Surrogate-model predictions

Compound	Symmetry	System	Method	Remark	Transition level above valence band (+1/0) [eV]
bixbyite In2O3	Ia-3	complex of B at an In site and a N atom occupying an O site	ML-estimated HSE06	shallow levels aren't counted	2.15